Machine-learning estimates, not calculations

{"compound": "P4/nmm CaHI(001) on Pnma Sb2S3(100)", "method": "ML-estimated r2SCAN+rVV10", "ideal work of separation [J/m2]": 0.2}
{"compound": "Pb (111) in contact with thortveitite-structured Sc2Si2O7 (110)", "method": "ML-estimated r2SCAN+rVV10", "remark": "this method failed a lab check: a work of adhesion's change between two substrates", "ideal work of separation [J/m2]": 0.4}
{"compound": "film of R-3m NaInS2 (10-11) on Fm-3m Na2Te (110)", "method": "ML-estimated r2SCAN+rVV10", "ideal work of separation [J/m2]": 0.4}
{"compound": "Fm-3m RbI(110) on Ama2 Sr2GeSe4(010)", "method": "ML-estimated r2SCAN+rVV10", "ideal work of separation [J/m2]": 0.4}
{"compound": "film of Fmmm Rb2P3 (111) on Fd-3m C (111)", "method": "ML-estimated r2SCAN+rVV10", "ideal work of separation [J/m2]": 1.6}
{"compound": "Os (0001) in contact with C-terminated antiperovskite-structured Ti3AlC (001)", "method": "ML-estimated r2SCAN+rVV10", "remark": "this method has passed no lab check, and failed one on pairs that react", "ideal work of separation [J/m2]": 4.7}
{"compound": "film of P3121 Te (10-10) on I4/mmm Ba2ZrO4 (110)", "method": "ML-estimated r2SCAN+rVV10", "ideal work of separation [J/m2]": 0.4}
{"compound": "TiAl (101) in contact with Ga2O3 (0001) (corundum type)", "method": "ML-estimated r2SCAN+rVV10", "remark": "this method failed a lab check: a work of adhesion's change between two substrates", "ideal work of separation [J/m2]": 2}
{"compound": "film of P4/mmm TiAl (110) on P6/mmm ScB2 (0001)", "method": "ML-estimated r2SCAN+rVV10", "ideal work of separation [J/m2]": 5.7}
{"compound": "P63/mmc MnAs(10-10) on Pnma GeSe(100)", "method": "ML-estimated r2SCAN+rVV10", "remark": "this method failed a lab check: work of separation", "ideal work of separation [J/m2]": 0.5}
{"compound": "film of Pnma BeAl2O4 (100) on P42/mnm MgF2 (101)", "method": "ML-estimated r2SCAN+rVV10", "ideal work of separation [J/m2]": 1.6}
{"compound": "film of I4/mcm Pt3Ge (101) on P63/mmc La (0001)", "method": "ML-estimated r2SCAN+rVV10", "ideal work of separation [J/m2]": 3.8}